Machine-learning estimates, not calculations

formula & functional & separation work [J m⁻²] \\
\hline
P4/mmm MnPd(110) on P21/m Ir4Si5(100) & surrogate r2SCAN+rVV10 & 3.09 \\